{"formula": "CrSbS4", "sg": "C2/m", "xc": "ML-hybrid DFT (HSE06)", "predicted energy band gap [eV]": 1.3}
{"formula": "MgAlSbTe", "sg": "R3m, No. 160", "case": "antisite Al on the Mg sublattice", "xc": "ML-hybrid DFT (HSE06)", "remark": "further charges may be stable", "ε(0/+) − E_v [eV]": 2.0}
{"formula": "non-crystalline Sb0.11Te0.24Se0.65", "xc": "ML-DFT (r2SCAN)", "remark": "a learned potential made the glass", "static relative permittivity ε_r": 21}
{"formula": "Y2ScU14In21Te8 (010)", "sg": "Imm2, No. 44", "xc": "ML-r2SCAN+rVV10", "E_vac − E_F [eV]": 3.8}
{"formula": "V7Al", "sg": "R-3m, No. 166", "xc": "ML-DFT (r2SCAN)", "predicted energy band gap [eV]": 0.0}
{"formula": "Bi2Mn2Ga2O9", "sg": "Ibam", "case": "(010) surface, from the bulk band edges", "xc": "ML-r2SCAN+U", "IP [eV]": 5.6}
{"formula": "BaAs(PO4)2 (131)", "sg": "C2/m, No. 12", "case": "from the bulk band edges", "xc": "ML-r2SCAN+U", "IP [eV]": 6.6}
{"formula": "Rb5ReO6 (010)", "sg": "C2/m, No. 12", "xc": "ML-r2SCAN+rVV10", "IP [eV]": 3.0}
{"formula": "non-crystalline Si0.56Y0.26La0.18O1.78", "xc": "ML-r2SCAN with HSE06's shift", "remark": "a learned potential made the glass; this method failed a lab check", "predicted optical band gap (Tauc) [eV]": 6.4}
{"formula": "β-YSF (10-10)/tetragonal CuGaSe2 (103) stack", "xc": "ML-r2SCAN+rVV10 with HSE06 band edges", "valence band offset of YSF with respect to CuGaSe2 [eV]": -1.7}
{"formula": "Na2Ga2ThSi3O12", "sg": "I4_1/acd, No. 142", "xc": "ML-DFT (r2SCAN)", "m_e* [mₑ]": 0.5}
{"formula": "Eu2TaV3Ni46Ge6", "sg": "R-3m, No. 166", "xc": "ML-DFT (r2SCAN)", "K_0 [GPa]": 190}
{"formula": "delafossite PtCoO2 (0001)/tetragonal BaWO4 (101)", "xc": "ML-r2SCAN+rVV10 with HSE06 band edges", "remark": "this method failed a lab check", "E_c − E_F at the interface [eV]": 1.4}
{"formula": "Sc5Rh4Ag", "sg": "P4/mmm, No. 123", "xc": "ML-DFT (r2SCAN)", "room-temperature resistivity [uOhm cm]": 10}
{"formula": "RbNF2SO3", "sg": "Pbcm", "case": "(010) surface, from the bulk band edges", "xc": "ML-DFT (r2SCAN)", "IP [eV]": 7.7}
{"formula": "ordered InSb0.25P0.75 (210)", "sg": "P-43m, No. 215", "xc": "ML-r2SCAN+rVV10", "surface energy per unit area [J/m^2]": 0.9}
{"formula": "amorphous SiO2/HfO2 with an oxide layer of V", "xc": "ML-DFT (r2SCAN)", "remark": "a learned potential made the glass; this method failed a lab check; the HfO2 is largely crystalline", "V_t shift [V]": -0.23}
{"formula": "Y2Ni5C3", "sg": "P4/mbm, No. 127", "xc": "ML-DFT (r2SCAN)", "rigidity modulus [GPa]": 68}
{"formula": "CuAgGe5", "sg": "P4/mmm, No. 123", "xc": "ML-DFT (r2SCAN)", "unscreened plasma frequency ω_p from the r²SCAN functional [eV]": 7.3}
{"formula": "NaTi2N3", "sg": "Cmcm", "case": "(001) surface", "xc": "ML-DFT (r2SCAN)", "IP [eV]": 4.5}
{"formula": "KNaCa2W2Re2O16", "sg": "P2, No. 3", "case": "Cu substitutional on Ca, in the growth that favours it most", "xc": "ML-r2SCAN with HSE06 band edges", "remark": "further charges may be stable", "defect formation energy at mid-gap [eV]": 0.6}
{"formula": "V2MoRe", "sg": "Fm-3m, No. 225", "xc": "ML-DFT (PBEsol)", "room-temperature resistivity [uOhm cm]": 5}
{"formula": "CdNi7H2XeO13", "sg": "P-1, No. 2", "xc": "ML-r2SCAN+U", "hole effective mass [mₑ]": 3}
{"formula": "DyV2FeO5 (2-1-13)", "sg": "R-3, No. 148", "xc": "ML-r2SCAN+U", "remark": "4f levels left out", "IP [eV]": 3.5}